Properties predicted by machine learning:

β-(AlxGa1−x)2O3 (x = 0.375)–β-Al0.75In0.5Ga0.75O3 heterointerface, coherently strained to (010)-oriented β-AlGaO3 by an ML model of a dielectric-dependent hybrid + SOC (remark: this method failed a lab check) => conduction-band edge of β-Al0.75In0.5Ga0.75O3 above that of β-Al0.75Ga1.25O3 -1.0 eV